To the reader: each result here is what a machine-learned model estimates the named functional would give, not a calculation or measurement. Some random noise has been added.

Density functional theory with estimated HSE06 puts the binding energy (positive if they attract) (between neutral defects) for an interstitial sulfur atom adjacent to a gold atom occupying a gallium lattice site in beta-Ga2O3 at 1.8 eV.
Here the impurity-modified work of separation for the Pb(111)/Ti-terminated 211 MAX-type Ti2AlC(0001) interface with C at a coverage of 0.71 ML (remark: this method has passed no lab check, and failed one on pairs that react) is given by estimated r2SCAN+rVV10 as 1.7 J m⁻².
Evaluating the work of separation for Al(001) on C40-type TaSi2(11-21) with 9.6 atoms/nm² of O where the two meet (remark: not checked against measurements) with estimated r²SCAN gives 0.5 J m⁻².
For a system consisting of the Zr interstitial at the interface that Ge(001) forms with Zr (remark: an idealized interface), the estimated r²SCAN interfacial segregation energy (energy at the preferred interface site, taking the semiconductor interior as zero) is -4.3 eV.
Q: What is the estimated r²SCAN segregation energy (dopant energy at the best interface site minus that inside the semiconductor) for Ge at a site normally held by Si at the boundary between Si(001) and a film of Ir (remark: an idealized interface)? A: -0.1 eV.
The estimated r2SCAN+rVV10 value of the separation energy per unit area (after relaxation, impurity kept on the side that minimizes the energy) for ruthenium diboride-type OsB2(210) covered first with B at 1/4 monolayer coverage and then with Ag(111) (remark: this method has passed no lab check, and failed one on pairs that react) is 1.92 J m⁻².
As for germanium (Ge) containing Ru at an interstitial site attached to a monovacancy with one Si substituted in its first shell (remark: all defects neutral), the incremental interstitial binding energy with estimated HSE06 comes out at about 4.6 eV.
Q: What is the estimated r²SCAN segregation energy (final minus initial energy as the dopant leaves the semiconductor interior for the best interface site) for ScGe (CrB type) on SiGe(001) with a single Sc interstitial at the interface (remark: an idealized interface)? A: -1.56 eV.
Entry for an overlayer of In(101) on TiSi2(010) (C54 type) with 8.6 atoms of Mg per square nanometre at the buried interface (remark: not checked against measurements): estimated r²SCAN relaxed separation work = 1.24 J m⁻².
The estimated HSE06 prediction for the pair binding energy for neutral defects (energy released on pairing) of the complex formed by substitutional cadmium and substitutional lanthanum in Ge is 1.30 eV.
Q: What is the estimated HSE06 E$_{bind}$ (positive if bound) for neutral defects for the S-Sb pair (SGe–SbSi) in zincblende SiGe (chemically ordered alloy)? A: 1.5 eV.
For reference, the estimated r²SCAN interfacial work of separation (both surfaces relaxed, impurity retained by the one that binds it more strongly) for Cu(111) deposited over 6.2 C atoms per square nanometre on tugarinovite-type MoO2(010) (remark: not checked against measurements) is 1.0 J m⁻².
The table lists the estimated r²SCAN dopant segregation energy (best interface site relative to the semiconductor interior, negative if the interface is preferred) for the Fe_i defect located at the Ge(001)/TiZrO4 boundary (remark: an idealized interface; a learned potential made the glass) as -1.7 eV.
